Formula; Space group; System; Method; Remark; E(0/−1) - E_VBM [eV]
MgBaO2; Cmcm; substitutional lithium impurity at the magnesium site; ML-DD-RSH-CAM; further charges may be stable; 2.02